// cubic Zr3.3Sn0.7 (Pm-3n): ML-estimated a-axis length is 5.32 ångströms
Worth remembering: trigonal Na2PtOs2 (P-3m1) has an ML-estimated lattice constant a of 0.5828 nm.
Furthermore, PrInFe4 (F-43m) exhibits an ML-estimated lattice constant a of 8.65 Å.